ML estimates (not simulated directly)

Al12In4SbAs12P3 (No. 59) by ML-r2SCAN → Tr(κ_L)/3 of the isotopically pure material at 300 K (BTE, r2SCAN functional) 15.8 W/(m K)
Ba4SrMn2Cr2BiF22 (P-1), at 300 K by ML-r2SCAN+U → isotopically pure κ_ph 0.97 W/(m K)
Sm2(HfN2)3 (No. 167) by ML-r2SCAN → Tr(κ_L)/3 of the isotopically pure material at 300 K (BTE, r2SCAN functional) 4.0 W/(m K)
Zn2PbSiN4 (No. 31) by ML-r2SCAN → Tr(κ_L)/3 of the isotopically pure material at 300 K (BTE, r2SCAN functional) 24.6 W/(m K)
Ba2CoP2O6 (No. 12), at a temperature of 300 K by ML-r2SCAN+U → isotopically pure κ_ph 2.15 W/(m K)
BaAc2Al2TiO9 (No. 65), temperature: 300 by ML-r2SCAN → Tr(κ_L)/3 of the isotopically pure material at 300 K (BTE, r2SCAN functional) 7.0 W/(m K)
Sr3La7ScSi12N26 (No. 1), at a temperature of 300 K by ML-r2SCAN → isotopically pure κ_ph 3.9 W/(m K)
GdTaON2 (No. 33), at a temperature of 300 K by ML-r2SCAN → isotopically pure κ_ph 6.4 W/(m K)
Rb2SiO3 (No. 63), at a temperature of 300 K by ML-r2SCAN → isotopically pure κ_ph 1.68 W/(m K)
CuBaS2 (No. 62), at a temperature of 300 K by ML-r2SCAN → isotopically pure κ_ph 1.11 W/(m K)
BaTcNiSO8 (P21/c), at 300 K by ML-r2SCAN+U → isotopically pure κ_ph 1.97 W/(m K)
ScGaCO (No. 186) by ML-r2SCAN → Tr(κ_L)/3 of the isotopically pure material at 300 K (BTE, r2SCAN functional) 22.2 W/(m K)